Machine-learning estimates, not calculations

| Formula | Method | Remark | Result |
|---|---|---|---|
| cubic Cu₃NbS₄(110) covered by hexagonal Hf(101̄1) | ML-predicted r2SCAN+rVV10 | this method failed a lab check: work of separation | work of separation per unit area 2.49 J m⁻² |
| tetragonal Mo₃B₂(100) covered by monoclinic CoGe(001) | ML-predicted r2SCAN+rVV10 | - | work of separation per unit area 4.71 J m⁻² |
| orthorhombic W₂C(010) covered by FeB-type ZrGe(010) | ML-predicted r2SCAN+rVV10 | - | work of separation per unit area 4.2 J m⁻² |
| W(110) in contact with B-terminated aluminium diboride-type TaB₂(0001) | ML-predicted r2SCAN+rVV10 | this method has passed no lab check, and failed one on pairs that react | interface separation energy 4.97 J m⁻² |
| P31c Si3N4(10-10) on Pnma CaZrO3(100) | ML-predicted r2SCAN+rVV10 | - | work of separation per unit area 3.66 J m⁻² |
| orthorhombic LaAsTe(101) covered by tetragonal Ta₄N₅(100) | ML-predicted r2SCAN+rVV10 | this method failed a lab check: work of separation | work of separation per unit area 1.44 J m⁻² |
| I4/mcm Ta5Si3(110) on P213 CoSi(110) | ML-predicted r2SCAN+rVV10 | - | work of separation per unit area 3.96 J m⁻² |
| cubic RuSi(110) covered by trigonal BeF₂(101̄0) | ML-predicted r2SCAN+rVV10 | - | work of separation per unit area 0.48 J m⁻² |
| Pm-3m LaPb3(100) on F-43m BeS(100) | ML-predicted r2SCAN+rVV10 | this method failed a lab check: work of separation | work of separation per unit area 1.13 J m⁻² |
| cubic RhSi(100) covered by fcc Al(100) | ML-predicted r2SCAN+rVV10 | - | work of separation per unit area 2.51 J m⁻² |
| chalcopyrite CaGeN₂(001) covered by L21 Co₂FeAl(110) | ML-predicted r2SCAN+rVV10 | this method failed a lab check: work of separation | work of separation per unit area 2.6 J m⁻² |
| trigonal BaMg₂P₂(0001) covered by rhombohedral MnTiO₃(0001) | ML-predicted r2SCAN+rVV10 | - | work of separation per unit area 1.41 J m⁻² |